Estimates for ideal, clean interfaces

Ga(010) coating on ZrSi(111) (FeB structure) by ML-r²SCAN+rVV10 (remark: this method has passed no lab check, and failed one on pairs that react) => interfacial cleavage energy 2.29 J/m2
Cu(001) on InTaO4(010) (wolframite structure) by ML-r²SCAN+rVV10 (remark: this method failed a lab check: a work of adhesion's change between two substrates) => interfacial cleavage energy 1.47 J/m2
cubic BaZrO3(100) deposited on tetragonal Sr4As2O(001) by ML-r²SCAN+rVV10 => work of separation (WoS) 1.41 J/m2
cubic TmMg(100) deposited on B2 YAg(110) by ML-r²SCAN+rVV10 => work of separation (WoS) 2.08 J/m2
tetragonal WSi2(110) deposited on trigonal Ni2In3(0001) by ML-r²SCAN+rVV10 => work of separation (WoS) 2.29 J/m2
tetragonal TiH2(101) deposited on hexagonal TaSi2(10-10) by ML-r²SCAN+rVV10 => work of separation (WoS) 2.5 J/m2
orthorhombic TiGe2(111) deposited on L21 Co2FeAl(100) by ML-r²SCAN+rVV10 => work of separation (WoS) 3.58 J/m2
cubic Nb3Al2C(100) deposited on tetragonal NbP(001) by ML-r²SCAN+rVV10 => work of separation (WoS) 4.12 J/m2
CuZn(110) coating on N-terminated Ti3AlN(001) (antiperovskite structure) by ML-r²SCAN+rVV10 (remark: this method has passed no lab check, and failed one on pairs that react) => interfacial cleavage energy 2.38 J/m2
P63/mmc Lu(0001) on P4/nmm ZrSiSe(001) by ML-r²SCAN+rVV10 => work of separation (WoS) 2.07 J/m2
cubic LaMg2(100) deposited on cubic InAs(100) by ML-r²SCAN+rVV10 (remark: this method failed a lab check: work of separation) => work of separation (WoS) 2.77 J/m2
cubic CoSi(110) deposited on cubic AlP(110) by ML-r²SCAN+rVV10 (remark: this method failed a lab check: work of separation) => work of separation (WoS) 1.54 J/m2
Fd-3m Bi2Ir2O7(100) on P4/nmm WO3(001) by ML-r²SCAN+rVV10 (remark: this method failed a lab check: work of separation) => work of separation (WoS) 0.65 J/m2
hexagonal HfB2(10-11) deposited on trigonal Ta2C(0001) by ML-r²SCAN+rVV10 => work of separation (WoS) 4.85 J/m2
hexagonal AuSn(0001) deposited on tetragonal CaMoO4(001) by ML-r²SCAN+rVV10 (remark: this method failed a lab check: work of separation) => work of separation (WoS) 0.43 J/m2
hexagonal Mo2GaC(0001) deposited on monoclinic BiVO4(11-1) by ML-r²SCAN+rVV10 (remark: this method failed a lab check: work of separation) => work of separation (WoS) 2.17 J/m2
cubic BaSe(100) deposited on orthorhombic AlGaN2(010) [wurtzite (10-10)] by ML-r²SCAN+rVV10 => work of separation (WoS) 0.74 J/m2
Pm-3n V3Ge(100) on P-6m2 MoP(0001) by ML-r²SCAN+rVV10 => work of separation (WoS) 4.83 J/m2
I4/mcm Mo5Ge3(101) on P63/mmc MoSe2(0001) by ML-r²SCAN+rVV10 (remark: this method failed a lab check: work of separation) => work of separation (WoS) 0.93 J/m2
P6/mmm YSi2(11-20) on P21/m MoTe2(001) by ML-r²SCAN+rVV10 => work of separation (WoS) 0.55 J/m2
oP10-CrB4(001) deposited on hexagonal La10Si8O3(10-10) by ML-r²SCAN+rVV10 => work of separation (WoS) 2.83 J/m2
rhombohedral Bi(0001) deposited on trigonal Hf2N2S(0001) by ML-r²SCAN+rVV10 (remark: this method failed a lab check: work of separation) => work of separation (WoS) 0.42 J/m2
fcc Co(100) deposited on cubic Mo3Ga(111) by ML-r²SCAN+rVV10 => work of separation (WoS) 4.31 J/m2
hexagonal Mg(10-11) deposited on M-LiTa3O8(110) by ML-r²SCAN+rVV10 (remark: this method failed a lab check: work of separation) => work of separation (WoS) 0.88 J/m2
cubic Ti2C(111) deposited on hexagonal K3Bi(10-10) by ML-r²SCAN+rVV10 (remark: this method failed a lab check: work of separation) => work of separation (WoS) 1.05 J/m2
cubic SrMg(100) deposited on hexagonal PtSn(10-11) by ML-r²SCAN+rVV10 => work of separation (WoS) 2.8 J/m2
tetragonal CaO2(001) deposited on rhombohedral Ba2PCl(10-14) by ML-r²SCAN+rVV10 => work of separation (WoS) 1.85 J/m2
trigonal BaMg2As2(0001) deposited on cubic CaTe(100) by ML-r²SCAN+rVV10 => work of separation (WoS) 0.49 J/m2
orthorhombic Cu2GeTe3(010) deposited on rhombohedral CuAlO2(01-12) by ML-r²SCAN+rVV10 (remark: this method failed a lab check: work of separation) => work of separation (WoS) 0.64 J/m2
bcc Cr(110) deposited on hexagonal SrCuAs(10-10) by ML-r²SCAN+rVV10 (remark: this method failed a lab check: work of separation) => work of separation (WoS) 1.69 J/m2
Fm-3m ZrO2(111) on P3221 CaIr2P2(0001) by ML-r²SCAN+rVV10 => work of separation (WoS) 1.1 J/m2
tetragonal KAgO(101) deposited on trigonal SiO2(10-10) by ML-r²SCAN+rVV10 => work of separation (WoS) 1.91 J/m2